Predictions of a model fitted to DFT for materials that may not exist (not calculations):

| Formula | Space group | Theory | Result |
|---|---|---|---|
| LaTa(VO4)2(SO4) | Cc | ML-r2SCAN shifted to the HSE06 gap | refractive index at 589 nm 2.01 |
| Sc$_{3}$IrO$_{6}$ | R$\bar{3}$, No. 148 | ML-r²SCAN | highest phonon frequency 708 cm-1 |